Surrogate-model predictions

Calculations on hexagonal rhenium(0001) on enargite Cu₃AsS₄(010) with ML-r2SCAN+rVV10 with HSE06 band edges (remark: this method failed a lab check) yield an electron barrier of 0.40 eV. Calculations on I41md NbAs(001) on F-43m ZnTe(100) with ML-r2SCAN+rVV10 with HSE06 band edges (remark: this method failed a lab check) yield an electron barrier of 1.35 eV. With ML-r2SCAN+rVV10 with HSE06 band edges, we obtain for Pm-3m SrHg(100) on R3m MoS2(0001) (remark: this method failed a lab check) an electron barrier of 0.38 eV. Calculations on anti-ThCr2Si2-type La₂BiO₂(101) on rhombohedral aluminum fluoride (011̄2) with ML-r2SCAN+rVV10 with HSE06 band edges (remark: this method failed a lab check) yield an electron barrier of 2.12 eV.